Estimated by a model fitted to DFT

formula; space group; case; theory; result
monoclinic ZrO2; -; defect pair of Sb substituting for Zr and Sr substituting for Zr (SbZr–SrZr); ML-predicted HSE06; Eb for (Sb_Zr-Sr_Zr)^{2+} formed from Sb_Zr^{+} + Sr_Zr^{0} + h⁺ (positive means attraction) 0.61 eV
wurtzite GaN; No. 186; defect pair of Co at an interstitial site and F at an interstitial site (Co_i–F_i); ML-estimated HSE06; Eb for (Co_i-F_i)^{+} formed from Co_i^{2+} + F_i^{-} (positive means attraction) 1.42 eV